Machine-learning estimates, not calculations

The 1NN complex of the O_N substitutional defect with an interstitial Li atom in wurtzite GaN (P63mc) was studied in estimated HSE06, where its charge-conserving binding energy for O_N(+1) + Li_i(+1) → O_N–Li_i(+2) equals -0.55 eV.

The N_i defect as a nearest neighbour of the Be_i defect in cubic Sc2O3 (Ia-3) was studied in estimated HSE06 (remark: shallow levels aren't counted), where its +3/+1 thermodynamic level (from VBM) equals 1.78 eV.

Interstitial Se in the 0 charge state in C (Fd-3m) (diamond-cubic) was studied in ML-estimated HSE06, where its kinetic barrier to long-range diffusion equals 5.17 eV.

Within surrogate HSE06, Cl replacing an O atom paired with S at an O site in bixbyite In2O3 (Ia-3) is found to have a complex binding energy, Cl_O(+1) + S_O(0) → Cl_O–S_O(+1) of 0.1 eV.